Machine-learning estimates for materials that may not exist (not simulated directly)

According to ML-r2SCAN+rVV10, two-layer WSe$_2$ (remark: this method failed a lab check) has a work of separation of 0.350 J/m².
According to ML-r2SCAN+rVV10, two-layer TiCu$_2$S$_4$ (remark: this method failed a lab check) has a work of separation of 0.369 J/m².
According to ML-r2SCAN+rVV10, two-layer Ta$_3$SNi$_7$ (remark: this method failed a lab check) has a work of separation of 0.390 J/m².
According to ML-r2SCAN+rVV10, bilayer FeGaS3 (remark: this method failed a lab check) has a work of separation of 0.275 J/m².
According to ML-r2SCAN+rVV10, bilayer VNiSe4 (remark: this method failed a lab check) has a work of separation of 0.384 J/m².
At the ML-r2SCAN+rVV10 level, bilayer GaGeSe (remark: this method failed a lab check) shows a work of separation of 0.251 J/m².
According to ML-r2SCAN+rVV10, two-layer MoMnSO$_6$ (remark: this method failed a lab check) has a work of separation of 0.409 J/m².
According to ML-r2SCAN+rVV10, two-layer LiBiO$_2$ (remark: this method failed a lab check) has a work of separation of 0.352 J/m².
At the ML-r2SCAN+rVV10 level, two-layer HfO$_2$ (remark: this method failed a lab check) shows a work of separation of 0.425 J/m².
According to ML-r2SCAN+rVV10, bilayer RhOBr (remark: this method failed a lab check) has a work of separation of 0.275 J/m².
At the ML-r2SCAN+rVV10 level, two-layer AgSbTe$_2$Se$_6$ (remark: this method failed a lab check) shows a work of separation of 0.345 J/m².
At the ML-r2SCAN+rVV10 level, bilayer V2GaTe4 (remark: this method failed a lab check) shows a work of separation of 0.315 J/m².
According to ML-r2SCAN+rVV10, bilayer NiPS3 (remark: this method failed a lab check) has a work of separation of 0.276 J/m².
At the ML-r2SCAN+rVV10 level, two-layer CrHS$_3$ (remark: this method failed a lab check) shows a work of separation of 0.308 J/m².
According to ML-r2SCAN+rVV10, two-layer Ta$_2$NiTe$_6$ (remark: this method failed a lab check) has a work of separation of 0.350 J/m².
According to ML-r2SCAN+rVV10, two-layer Fe$_2$Si$_4$O$_{11}$ (remark: this method failed a lab check) has a work of separation of 0.282 J/m².